Estimated by a model fitted to DFT

## P-3m1 TiSe2(0001) on Fm-3m TaC(100)
ML-estimated r2SCAN+rVV10 results
work of separation W_sep: 1.11 J m-2

## P4/nmm PaAs2(001) on P-3m1 HfTe2(0001)
ML-estimated r2SCAN+rVV10 results
work of separation W_sep: 0.41 J m-2

## Fd-3m LiGa(110) on P63/mcm Y5Si3(10-10)
ML-estimated r2SCAN+rVV10 results
work of separation W_sep: 1.89 J m-2

## cubic PrH2 (111) deposited on tetragonal CuGaSe2 (101)
ML-estimated r2SCAN+rVV10 results
remark: this method failed a lab check: work of separation
work of separation W_sep: 1.32 J m-2

## trigonal Ge2Sb2Te5 (0001) deposited on rhombohedral ZnGeO3 (0001)
ML-estimated r2SCAN+rVV10 results
work of separation W_sep: 0.42 J m-2

## Pm-3m TbZn(100) on Im-3m Fe(100)
ML-estimated r2SCAN+rVV10 results
work of separation W_sep: 3.24 J m-2

## fcc Cu (111) deposited on monoclinic HfS3 (001)
ML-estimated r2SCAN+rVV10 results
remark: this method failed a lab check: work of separation
work of separation W_sep: 1.12 J m-2

## Rh (001) deposited on MgTiO3 (10−14) (ilmenite structure)
ML-estimated r2SCAN+rVV10 results
remark: this method failed a lab check: a work of adhesion's change between two substrates
work of separation W_sep: 1.34 J m-2

## Co (0001) deposited on Hf-terminated HfB2 (0001) (aluminium diboride structure)
ML-estimated r2SCAN+rVV10 results
remark: this method has passed no lab check, and failed one on pairs that react
work of separation W_sep: 5.18 J m-2

## Pnma Cr3C2(001) on Fd-3m LaMg2(100)
ML-estimated r2SCAN+rVV10 results
work of separation W_sep: 2.75 J m-2

## B2 NdCd (110) deposited on CsCl-type ErMg (100)
ML-estimated r2SCAN+rVV10 results
work of separation W_sep: 1.99 J m-2

## cubic TbHg (111) deposited on hexagonal ZrNi3 (0001)
ML-estimated r2SCAN+rVV10 results
work of separation W_sep: 3.17 J m-2